{"compound": "Sr2Mg2NiIr2O11", "space_group": "R3", "system": "neutral V_O defect, O-rich chemical potentials", "method": "ML-r²SCAN+rVV10", "formation energy [eV]": 2.3}
{"compound": "a-SiO2–ZrO2–B2O3 (74.7 mol% SiO2, 20 mol% ZrO2, 5.3 mol% B2O3)", "method": "ML-r²SCAN with HSE06's shift", "remark": "a learned potential made the glass; this method failed a lab check", "estimated Tauc gap [eV]": 6.0}